These calculated values have been blurred a little, so none is exact

We ran approximate HSE06 hybrid DFT on the Li_Ga–Be_Ga center in β-gallium oxide and found that its transition level ε(0/−) measured from the VBM is 1.53 eV.
We ran approximate HSE06 hybrid DFT on interstitial F next to interstitial F in wurtzite GaN [P63mc] and found that its transition level ε(−/2−) measured from the VBM is 1.95 eV.
We ran approximate r2SCAN meta-GGA on vanadium migration by the vacancy mechanism in Ag [Fm-3m] (fcc, on Ag's site, paired with a vacancy of Ag) and found that its migration barrier for 3D diffusion is 0.57 eV.
We ran approximate HSE06 hybrid DFT on the V_O–As_Si center in α-quartz silica [P3₂21] and found that its binding energy of the complex (positive means attraction) for As_Si⁰ + V_O⁰ -> (As_Si-V_O)⁰ is 2.39 eV.
We ran approximate HSE06 hybrid DFT on the Y_Al–F_O center in alpha-alumina [R3̄c] (remark: some electrons of F_O–Y_Al(-2) may be the host's own) and found that its binding energy of the complex (positive means attraction) for Fermi level at the conduction band minimum is 1.6 eV.
When vacancy-assisted diffusion of substitutional sulfur on arsenic sites in gallium arsenide [F4̄3m] (zinc-blende, -2 charge state) is calculated with approximate r2SCAN meta-GGA, the migration barrier for 3D diffusion is 2.88 eV.
We ran approximate r2SCAN meta-GGA on Crᵢ diffusion in IGZO [P2/m] (ordered crystalline, +3 charge state, unpaired electrons: 3) (remark: r2SCAN's barrier changed by +0.41 eV from the smaller supercell to the larger, so it may not be converged in the cell's size) and found that its [0 1 0] migration barrier is 1.06 eV.
When Si on Hf's site next to Ta on Hf's site in HfZrO4 [Pc] (an ordered alloy) is calculated with approximate HSE06 hybrid DFT, the binding energy of the complex (positive means attraction) for Si_Hf⁻ + Ta_Hf⁰ -> (Si_Hf-Ta_Hf)⁻ is 0.49 eV.
When the Oᵢ–Ge_Zr center in baddeleyite (zirconia) is calculated with approximate HSE06 hybrid DFT, the binding energy of the complex (positive means attraction) for Fermi level at the host's own trapped hole's level is 0.12 eV.
When the Nb_Hf–Al_Hf center in monoclinic hafnium oxide is calculated with approximate HSE06 hybrid DFT, the binding energy of the complex (positive means attraction) for Al_Hf⁻ + Nb_Hf⁺ -> (Al_Hf-Nb_Hf)⁰ is 0.49 eV.
We ran approximate HSE06 hybrid DFT on Zn_Si in diamond cubic silicon [Fd3̄m] and found that its transition level ε(−/2−) measured down from the CBM is 0.37 eV.
We ran approximate HSE06 hybrid DFT on the Ti_Mg–Al_Mg center in periclase (magnesium oxide) and found that its transition level ε(2+/+) measured from the VBM is 4.87 eV.
We ran approximate HSE06 hybrid DFT on the V_Ge–Al_Ge center in germanium-I (remark: Al_Ge–v_Ge(-2) may not be converged) and found that its transition level ε(2−/3−) measured from the VBM is 0.53 eV.
When the Oᵢ–Hf_La center in hexagonal lanthanum oxide is calculated with approximate HSE06 hybrid DFT, the binding energy of the complex (positive means attraction) for Hf_La⁺ + Oᵢ²⁻ -> (Hf_La-Oᵢ)⁻ is 0.65 eV.
We ran approximate HSE06 hybrid DFT on the Nb_Sn–Al_Sn center in rutile tin dioxide and found that its binding energy of the complex (positive means attraction) for Al_Sn⁰ + Nb_Sn⁺ -> (Al_Sn-Nb_Sn)⁺ is 0.27 eV.
When the N_O–F_O center in bixbyite indium oxide [Ia3̄] is calculated with approximate HSE06 hybrid DFT, the binding energy of the complex (positive means attraction) for F_O⁺ + N_O³⁺ -> (F_O-N_O)⁴⁺ is -0.88 eV.
We ran approximate HSE06 hybrid DFT on Snᵢ diffusion in silicon carbide [P6₃mc] (4H, +2 charge state) and found that its barrier to migration along the (0 0 1) plane is 3.74 eV.
When the Hᵢ–Ga_Si center in zinc-blende Si₀.₅Ge₀.₅ (modeled as an ordered alloy) is calculated with approximate HSE06 hybrid DFT, the transition level ε(0/2−) measured from the VBM is 1.45 eV.
We ran approximate HSE06 hybrid DFT on the V_F–V_Ca center in cubic calcium fluoride (remark: the host may rearrange around v_Ca(0)) and found that its binding energy of the complex (positive means attraction) for neutral defects is 6.57 eV.
We ran approximate HSE06 hybrid DFT on the O_N–Hf_Al center in w-aluminum nitride and found that its transition level ε(−/2−) measured from the VBM is 5.03 eV.
We ran approximate HSE06 hybrid DFT on the V_N–Si_B center in boron nitride [F4̄3m] (remark: v_N can rearrange into a lower defect) and found that its binding energy of the complex (positive means attraction) for Si_B⁰ + V_N⁻ -> (Si_B-V_N)⁻ is 6.53 eV.
When Inᵢ diffusion in YAG [Ia3̄d] (garnet, +1 charge state) is calculated with approximate r2SCAN meta-GGA, the migration barrier for 3D diffusion is 1.2 eV.
We ran approximate HSE06 hybrid DFT on F on O's site next to F on O's site in anatase TiO2 [I41/amd] and found that its binding energy of the complex (positive means attraction) for F_O⁺ + F_O⁺ -> (F_O-F_O)²⁺ is 0.02 eV.
When C on Si's site next to a vacancy of N in beta-Si3N4 [P63/m] is calculated with approximate HSE06 hybrid DFT (remark: C_Si–v_N can rearrange into a lower defect), the binding energy of the complex (positive means attraction) for C_Si⁰ + V_N⁰ -> (C_Si-V_N)⁰ is 2.56 eV.
We ran approximate HSE06 hybrid DFT on the Sn_C–Si_C center in carbon [Fd3̄m] (remark: Si_C–Sn_C(-2) may not be converged) and found that its binding energy of the complex (positive means attraction) for Si_C⁰ + Sn_C⁰ + 2 e⁻ -> (Si_C-Sn_C)²⁻ is -2.35 eV.
When the Hᵢ–V_O center in rhombohedral lanthanum aluminate is calculated with approximate HSE06 hybrid DFT, the binding energy of the complex (positive means attraction) for Fermi level at the valence band maximum is -0.12 eV.
We ran approximate r2SCAN meta-GGA on vacancy-assisted diffusion of substitutional boron on carbon sites in tantalum carbide [Fm3̄m] (rock-salt) and found that its migration barrier for 3D diffusion is 4.71 eV.
We ran approximate HSE06 hybrid DFT on the Ti_Hf–Al_Si center in hafnon (hafnium silicate) and found that its binding energy of the complex (positive means attraction) for neutral defects is 0.53 eV.
We ran approximate HSE06 hybrid DFT on the V_S–V_S center in cubic zinc sulfide and found that its binding energy of the complex (positive means attraction) for neutral defects is 0.25 eV.
When the Hf_Y–Ca_Y center in bixbyite yttrium oxide is calculated with approximate HSE06 hybrid DFT, the transition level ε(+/0) measured from the VBM is 0.81 eV.
We ran approximate HSE06 hybrid DFT on the Hᵢ–O_S center in 2H-molybdenum disulfide [P6₃/mmc] and found that its binding energy of the complex (positive means attraction) for O_S⁰ + Hᵢ⁺ -> (O_S-Hᵢ)⁺ is 1.15 eV.
We ran approximate HSE06 hybrid DFT on Al on Ge's site next to interstitial H in alpha-quartz GeO2 [P3121] and found that its binding energy of the complex (positive means attraction) for Al_Ge⁰ + Hᵢ⁺ -> (Al_Ge-Hᵢ)⁺ is 0.69 eV.